C10H5IS3 (space group P21/m) was studied in ML-r²SCAN+rVV10, where its hole density-of-states effective mass equals 5.5 m_e.
Within ML-r²SCAN+rVV10, P2H26C25Cl2O10 (space group P-1, #2) is found to have a hole density-of-states effective mass of 10.8 m_e.
Within ML-r²SCAN+rVV10, Tl2GeClF5 (space group I4mm) is found to have a hole density-of-states effective mass of 3.47 m_e.
ScTbS3 (scandium terbium sulfide) (space group Cmcm, #63) was studied in ML-r2SCAN, where its hole density-of-states effective mass equals 0.60 m_e.
Within ML-r2SCAN, CrSi17N24 (space group Pm) is found to have a hole density-of-states effective mass of 5.8 m_e.
Within ML-r²SCAN+rVV10, CdTlRb3KCl9 (space group P2/c, #13) is found to have a hole density-of-states effective mass of 8.4 m_e.
Within ML-r2SCAN, Rb2MgZrSe4 (rubidium magnesium zirconium selenide) (space group P2/m, #10) is found to have a hole density-of-states effective mass of 1.28 m_e.
Within ML-r²SCAN+rVV10, KYSiS4 (space group P21) is found to have a hole density-of-states effective mass of 3.41 m_e.
Within ML-r²SCAN+rVV10, ScK4PBr10 (space group P21, #4) is found to have a hole density-of-states effective mass of 8.3 m_e.
CuCsSiS3 (space group C2221, #20) was studied in ML-r²SCAN+rVV10, where its hole density-of-states effective mass equals 4.9 m_e.
Within ML-r2SCAN, Na2MgNpSe4 (sodium magnesium neptunium selenide) (space group P2/m, #10) is found to have a hole density-of-states effective mass of 2.69 m_e.
Within ML-r2SCAN, Ba2Mg3O5 (space group P4/nmm) is found to have a hole density-of-states effective mass of 3.72 m_e.
MgV2Br6 (magnesium vanadium bromide) (space group C2/m, #12) was studied in ML-r²SCAN+U+rVV10, where its hole density-of-states effective mass equals 10.2 m_e.
Within ML-r2SCAN, BiSc2Li8RbO12 (space group P-1, #2) is found to have a hole density-of-states effective mass of 6.0 m_e.
Within ML-r2SCAN, Ca3Sn2O7 (calcium tin oxide) (space group Cmc21, #36) is found to have a hole density-of-states effective mass of 10.4 m_e.
Within ML-r2SCAN, BaSrMgMoO6 (space group F-43m) is found to have a hole density-of-states effective mass of 6.9 m_e.
InGaO2F2 (space group Pmm2, #25) was studied in ML-r²SCAN+U+rVV10, where its hole density-of-states effective mass equals 3.78 m_e.
Within ML-r2SCAN, La6TeO12 (space group R-3, #148) is found to have a hole density-of-states effective mass of 10.7 m_e.
W3Mo2O15 (space group P21/m) was studied in ML-r²SCAN+U, where its hole density-of-states effective mass equals 5.8 m_e.
MnTlCs2OF5 (space group I4mm, #107) was studied in ML-r²SCAN+U, where its hole density-of-states effective mass equals 6.8 m_e.
Hg2Sb2O7 (space group Imma) was studied in ML-r2SCAN, where its hole density-of-states effective mass equals 5.8 m_e.
Within ML-r2SCAN, SrCaV2O7 (strontium calcium vanadium oxide) (space group Pnma, #62) is found to have a hole density-of-states effective mass of 7.8 m_e.
Within ML-r²SCAN+rVV10, SnF4 (tin fluoride) (space group I4/mmm, #139) is found to have a hole density-of-states effective mass of 9.4 m_e.
Within ML-r2SCAN, CaZnP14 (calcium zinc phosphide) (space group Pnma, #62) is found to have a hole density-of-states effective mass of 2.73 m_e.